Q: What does ML-r2SCAN meta-GGA give for HgRb6Se4 in I-4?
A: The electronic permittivity by r2SCAN is 3.88.

Task: estimate the ML-r2SCAN meta-GGA result for K2RbSc5Se13 in P1.
Answer: electronic permittivity by r2SCAN 6.77

Task: estimate the ML-r2SCAN and r2SCAN+rVV10 result for Be20PoS19 in I-4.
Answer: electronic permittivity 5.20

Q: What does ML-r2SCAN meta-GGA give for As2Pd in C2/c?
A: The electronic permittivity is 23.4.